# Neural-network predictions (not simulated directly)

Calculations on In0.8125Al0.1875As0.5Sb0.5/In0.625Al0.375As0.5Sb0.5 on GaSb(001) with ML-HSE06 + SOC (remark: this method failed a lab check) yield a valence band discontinuity ΔEv (positive if higher in In0.8125Al0.1875As0.5Sb0.5) of 0.14 eV.
With ML-HSE06 + SOC, we obtain for the AlSb/In0.0625Ga0.9375As0.0625P0.9375 heterojunction on InP(001) (remark: this method failed a lab check) a valence band discontinuity ΔEv (positive if higher in AlSb) of 0.47 eV.
With ML-HSE06 + SOC, we obtain for the Zn0.3125Cd0.6875Se/AlAs0.4375Sb0.5625 heterojunction on GaAs(001) (remark: this method failed a lab check) a valence band discontinuity ΔEv (positive if higher in Zn0.3125Cd0.6875Se) of -1.11 eV.
Calculations on the In0.375Al0.625Sb/AlP0.25Sb0.75 heterojunction on InP(110) with ML-HSE06 + SOC (remark: this method failed a lab check) yield a valence band discontinuity ΔEv (positive if higher in In0.375Al0.625Sb) of 0.61 eV.
Calculations on the GaAs0.4375Sb0.5625/MgS heterojunction on InAs0.75Sb0.25(001) with ML-HSE06 + SOC (remark: this method failed a lab check) yield a valence band discontinuity ΔEv (positive if higher in GaAs0.4375Sb0.5625) of 2.32 eV.
Calculations on In0.0625Ga0.9375Sb/Al0.625Ga0.375Sb on GaSb(110) with ML-HSE06 + SOC (remark: this method failed a lab check) yield a valence band discontinuity ΔEv (positive if higher in In0.0625Ga0.9375Sb) of 0.29 eV.
Calculations on In0.75Ga0.25As/Al0.3125Ga0.6875As0.4375Sb0.5625 on AlSb(110) with ML-HSE06 + SOC (remark: this method failed a lab check) yield a valence band discontinuity ΔEv (positive if higher in In0.75Ga0.25As) of -0.24 eV.
Calculations on the In0.5625Al0.4375As/In0.3125Al0.25Ga0.4375P heterojunction on GaAs(001) with ML-HSE06 + SOC (remark: this method failed a lab check) yield a valence band discontinuity ΔEv (positive if higher in In0.5625Al0.4375As) of 0.51 eV.
With ML-HSE06 + SOC, we obtain for the GaAs/AlAs0.4375P0.5625 heterojunction on Al0.25Ga0.75P(110) (remark: this method failed a lab check) a valence band discontinuity ΔEv (positive if higher in GaAs) of 1.00 eV.
Calculations on the InAs0.625P0.375/AlSb heterojunction on GaSb(001) with ML-HSE06 + SOC (remark: this method failed a lab check) yield a valence band discontinuity ΔEv (positive if higher in InAs0.625P0.375) of -0.28 eV.
Calculations on the In0.5Ga0.5As0.9375Sb0.0625/InP heterojunction on In0.875Ga0.125As(001) with ML-HSE06 + SOC (remark: this method failed a lab check) yield a valence band discontinuity ΔEv (positive if higher in In0.5Ga0.5As0.9375Sb0.0625) of 0.46 eV.
With ML-HSE06 + SOC, we obtain for In0.875Al0.125As/In0.3125Al0.6875As0.125P0.875 on In0.25Al0.75As(001) (remark: this method failed a lab check) a valence band discontinuity ΔEv (positive if higher in In0.875Al0.125As) of 0.74 eV.
With ML-HSE06 + SOC, we obtain for the In0.1875Al0.625Ga0.1875As0.5P0.5/Si0.21875Ge0.78125 heterojunction on Si0.5Ge0.5(001) (remark: this method failed a lab check) a valence band discontinuity ΔEv (positive if higher in In0.1875Al0.625Ga0.1875As0.5P0.5) of -0.93 eV.
With ML-HSE06 + SOC, we obtain for the In0.3125Ga0.6875As/AlAs heterojunction on Ge(001) (remark: this method failed a lab check) a valence band discontinuity ΔEv (positive if higher in In0.3125Ga0.6875As) of 0.69 eV.
Calculations on Hg0.3125Zn0.6875Se/In0.5625Ga0.4375As on InP(001) with ML-HSE06 + SOC (remark: this method failed a lab check) yield a valence band discontinuity ΔEv (positive if higher in Hg0.3125Zn0.6875Se) of -0.51 eV.
With ML-HSE06 + SOC, we obtain for the In0.1875Ga0.8125P/Si heterojunction on Si0.75Ge0.25(001) (remark: this method failed a lab check) a valence band discontinuity ΔEv (positive if higher in In0.1875Ga0.8125P) of -0.10 eV.
Calculations on the In0.1875Ga0.8125As0.625P0.375/Al0.125Ga0.875As heterojunction on GaAs(001) with ML-HSE06 + SOC (remark: this method failed a lab check) yield a valence band discontinuity ΔEv (positive if higher in In0.1875Ga0.8125As0.625P0.375) of -0.06 eV.
With ML-HSE06 + SOC, we obtain for the In0.4375Al0.5625As0.375Sb0.625/Hg0.3125Mg0.6875S0.5Te0.5 heterojunction on GaAs(001) (remark: this method failed a lab check) a valence band discontinuity ΔEv (positive if higher in In0.4375Al0.5625As0.375Sb0.625) of 1.06 eV.
Calculations on Al0.3125Ga0.6875As0.0625P0.9375/GaAs0.875Sb0.125 on GaAs(001) with ML-HSE06 + SOC (remark: this method failed a lab check) yield a valence band discontinuity ΔEv (positive if higher in Al0.3125Ga0.6875As0.0625P0.9375) of -0.68 eV.
Calculations on Al0.0625Ga0.9375As0.4375Sb0.5625/Zn0.375Cd0.625Se on GaAs(110) with ML-HSE06 + SOC (remark: this method failed a lab check) yield a valence band discontinuity ΔEv (positive if higher in Al0.0625Ga0.9375As0.4375Sb0.5625) of 1.37 eV.
With ML-HSE06 + SOC, we obtain for the Al0.875Ga0.125As0.1875P0.8125/GaAs heterojunction on GaP(001) (remark: this method failed a lab check) a valence band discontinuity ΔEv (positive if higher in Al0.875Ga0.125As0.1875P0.8125) of -1.07 eV.
With ML-HSE06 + SOC, we obtain for the AlSb/Al0.9375Ga0.0625Sb heterojunction on InAs(001) (remark: this method failed a lab check) a valence band discontinuity ΔEv (positive if higher in AlSb) of -0.03 eV.
With ML-HSE06 + SOC, we obtain for the Ge0.96875Sn0.03125/Zn0.25Mg0.75S heterojunction on Ge(110) (remark: this method failed a lab check) a valence band discontinuity ΔEv (positive if higher in Ge0.96875Sn0.03125) of 2.54 eV.
With ML-HSE06 + SOC, we obtain for In0.3125Ga0.6875As0.0625Sb0.9375/Al0.0625Ga0.9375As0.125Sb0.875 on MgTe(110) (remark: this method failed a lab check) a valence band discontinuity ΔEv (positive if higher in In0.3125Ga0.6875As0.0625Sb0.9375) of 0.00 eV.
With ML-HSE06 + SOC, we obtain for the In0.75Al0.1875Ga0.0625As0.625Sb0.375/Al0.9375Ga0.0625Sb heterojunction on GaSb(110) (remark: this method failed a lab check) a valence band discontinuity ΔEv (positive if higher in In0.75Al0.1875Ga0.0625As0.625Sb0.375) of 0.00 eV.
Calculations on the In0.5625Ga0.4375As/In0.3125Al0.6875As heterojunction on In0.25Al0.75As(001) with ML-HSE06 + SOC (remark: this method failed a lab check) yield a valence band discontinuity ΔEv (positive if higher in In0.5625Ga0.4375As) of 0.43 eV.
Calculations on the GaAs0.875P0.125/In0.875Ga0.125P heterojunction on InP(001) with ML-HSE06 + SOC (remark: this method failed a lab check) yield a valence band discontinuity ΔEv (positive if higher in GaAs0.875P0.125) of 0.55 eV.
Calculations on the In0.5625Al0.1875Ga0.25As/InAs heterojunction on InAs(001) with ML-HSE06 + SOC (remark: this method failed a lab check) yield a valence band discontinuity ΔEv (positive if higher in In0.5625Al0.1875Ga0.25As) of 0.04 eV.
Calculations on the GaAs/GaAs0.5625P0.4375 heterojunction on In0.25Al0.75Sb(001) with ML-HSE06 + SOC (remark: this method failed a lab check) yield a valence band discontinuity ΔEv (positive if higher in GaAs) of 0.07 eV.
Calculations on the Al0.75Ga0.25As/In0.375Ga0.625P0.9375Sb0.0625 heterojunction on GaAs(001) with ML-HSE06 + SOC (remark: this method failed a lab check) yield a valence band discontinuity ΔEv (positive if higher in Al0.75Ga0.25As) of -0.16 eV.
Calculations on the In0.5625Al0.4375P/In0.1875Ga0.8125As0.3125P0.6875 heterojunction on MgS(110) with ML-HSE06 + SOC (remark: this method failed a lab check) yield a valence band discontinuity ΔEv (positive if higher in In0.5625Al0.4375P) of -0.41 eV.
With ML-HSE06 + SOC, we obtain for the In0.6875Al0.1875Ga0.125As/In0.875Al0.125As0.3125P0.6875 heterojunction on GaAs(001) (remark: this method failed a lab check) a valence band discontinuity ΔEv (positive if higher in In0.6875Al0.1875Ga0.125As) of 0.31 eV.